compound  space group  method  interband part of Im ε(ω) at a photon energy of 0.75 eV
Hf6Ge2C  Fm-3m  ML-r2SCAN meta-GGA  42
monoclinic Mg3In2Sn4  C2/m  ML-r2SCAN meta-GGA  104
CuZn2  Fd-3m  ML-r2SCAN meta-GGA  22
SnGe4Pd3Pt8  P-3m1  ML-r2SCAN meta-GGA  40
cubic Sr11In3Al4  Fm-3m  ML-r2SCAN meta-GGA  36
La4CuAu2Sb8  I-42m  ML-r2SCAN+rVV10  25
rhombohedral Ca2Y2Ga4Pd  R-3m  ML-r2SCAN meta-GGA  42
tetragonal Zr4Zn9Pd3Au10  P4/mcc  ML-r2SCAN meta-GGA  63
tetragonal Sr2Pd4As3  I-4m2  ML-r2SCAN meta-GGA  26
Ca3Mg2MnAg3Au  P-6m2  ML-r2SCAN meta-GGA  57
orthorhombic BaLa2Ti6  Immm  ML-r2SCAN meta-GGA  52
monoclinic LaMg3Rh  P21/m  ML-r2SCAN meta-GGA  62
monoclinic Y6InP2Se3  C2/m  ML-r2SCAN meta-GGA  20
orthorhombic La2Ir4Ga3  Cmce  ML-r2SCAN meta-GGA  47
orthorhombic CaTi2TaN4  Immm  ML-r2SCAN meta-GGA  24
BaIr16Pd7Au12  P2/m  ML-r2SCAN meta-GGA  89
trigonal Ti3Cu4Ga2  P-3m1  ML-r2SCAN meta-GGA  37
tetragonal Hf2PdCu3  P4mm  ML-r2SCAN meta-GGA  21
hexagonal Cu6RhFe  P-6m2  ML-r2SCAN meta-GGA  63
Ca4Y3Ti4Zn2Ir9  P4/mmm  ML-r2SCAN meta-GGA  40
hexagonal Ta2AuZn3  P63/mmc  ML-r2SCAN meta-GGA  53
cubic MgAuIn  F-43m  ML-r2SCAN meta-GGA  30
orthorhombic NdPdGe4  Pmma  ML-r2SCAN meta-GGA  50
Mg14RhAl  P4/mmm  ML-r2SCAN meta-GGA  82
tetragonal Y2BZn  P4/mmm  ML-r2SCAN meta-GGA  21
cubic Be4Fe2Pt3  F-43m  ML-r2SCAN meta-GGA  50
hexagonal La5Al5Ge  P-6m2  ML-r2SCAN meta-GGA  40
orthorhombic Ga3CoSb12  Immm  ML-r2SCAN+rVV10  49
Ce5Sn3Ge  P63/mcm  ML-r2SCAN meta-GGA  28
cubic BaLaAgPd  F-43m  ML-r2SCAN meta-GGA  19
tetragonal Hf10Ti5Cu18Ru3  P4mm  ML-r2SCAN meta-GGA  43
tetragonal Zr2PdCu3  P4mm  ML-r2SCAN meta-GGA  23